Rough figures, taken from calculations and perturbed at random.

Note on Ni migration by the interstitial mechanism in Ga2O3 (C2/m, β-phase, charge +2, unpaired electrons: 2): migration barrier along [0 1 0] with approximate r²SCAN is about 0.38 eV.
Question: For Si on Y's site next to interstitial H in cubic Y2O3 (Ia-3), what is the metastable (1−/0) acceptor level above the valence band in approximate HSE06? Answer: about 5.39 eV.
This section concerns migration of the fluorine interstitial in ZnO (1- charge state), whose energy barrier for migration within the (0 0 1) plane in approximate r²SCAN is about 0.79 eV.
Q: What is the approximate HSE06 binding energy of the complex for neutral defects (> 0 is attractive) for Ti on Al's site next to Zn on Al's site in wurtzite AlN (P63mc)? A: 3.82 eV.
For Cu (interstitial) at the boundary between the GaAs layer and the underlying Ge(110) (areal density 1.46 × 10¹⁴ cm⁻²) (remark: another sort of site lies lower), the approximate HSE06 segregation energy from bulk GaAs is about -0.16 eV.
Approximate r2SCAN (VASP, relaxed) puts the impurity segregation energy from the bulk for Se for Ge in plane 2 (site 4, with 2 Ti, 2 Ge and 1 Si as neighbours) at a contact of amorphous Ti0.50(Si,Ge)0.50 on Si0.5Ge0.5, sample 10 at about -2.4 eV.
Next is the lithium–silicon complex (Li_Ga–Si_Ga) in GaN, where approximate HSE06 puts the binding energy of the complex for neutral defects (> 0 is attractive) at about 3.18 eV.
As for the fluorine–vacancy complex (F_O–V_O) in monoclinic ZrO2 (P2_1/c), the binding energy of the complex for F_O[1+] + V_O[2+] ⇌ (F_O-V_O)[3+] (> 0 is attractive) with approximate PBE0 comes out at -0.3 eV.
As for Sb_Si in the film at the a-Ti0.33(Si,Ge)0.67/Si0.5Ge0.5 interface (sample 1, site 13, neighbors: 4 Ti, 1 Ge, 2 Si), the electron Schottky barrier shift ΔφBn with approximate r2SCAN (VASP, relaxed) comes out at 0.0 eV.
